Estimates, from a fitted model

# ML-estimated band gap [electron volts]; ML-estimated Debye θ [kelvin]
Ga0.99Cd0.01Sb0.99Se0.01: 0.69, 260
Sr$_{2}$Y$_{2}$Sc$_{4}$ZnS$_{12}$: 2.22, 340
Cs5Na6(BO2)11: 5.58, 300
O0.1N0.9: 4.35, 190
KSmGeS$_{4}$: 3.10, 220
YCr$_{0.98}$Ti$_{0.02}$O$_{4}$ (yttrium chromium titanium oxide): 1.46, 480
AlZn$_{3}$AgW$_{3}$S$_{14}$: 1.80, 230
C2/c ReO4: 3.80, 180